| formula | theory | remark | hole Schottky barrier [eV] |
|---|---|---|---|
| NiAs₂–ZnO(000-1) interface | ML-r2SCAN with HSE06 band edges | this method failed a lab check | 1.92 |